Surrogate-model predictions

1. MgO (Fm-3m), P substituting for Mg as a nearest neighbour of a single Cl atom replacing O: ML-predicted HSE06 (remark: shallow levels aren't counted) position of the -1/-2 level above the VBM 6.24 eV
2. rhombohedral LaAlO3, nearest-neighbor pair of interstitial Mn and a Mn_La substitution: ML-estimated HSE06 (remark: shallow levels aren't counted) +1/0 level relative to the VBM 2.98 eV